Surrogate-model predictions for possibly hypothetical materials (not simulated directly)

[ML-r2SCAN with HSE06 band edges] Au3Cu contact on CdSe(10-10) (remark: this method failed a lab check): Schottky barrier height for electrons = 0.14 eV
[ML-r²SCAN] amorphous SiLaAlOxNy (Si:La:Al = 39:34:27, O:N = 64:36) (remark: a learned potential made the glass): estimated gap with tail states = 3.04 eV
[ML-HSE] ordered Ca3Sb0.125As0.875P (I-42d): estimated energy gap = 1.84 eV
[ML-r²SCAN] Nb3Ga2 contact on c-BN(110): areal energy density of the interface = 3.92 J m-2